Compound	Space group	Theory	Result
Y3LuTl4Te8	P21	ML-r²SCAN+rVV10 shifted to the HSE06 gap	direct optical absorption onset E_onset at 10 μm⁻¹ 2.58 eV
intermetallic TaMnIn	Pnma, #62	ML-r2SCAN	spin polarisation at the Fermi level -4 %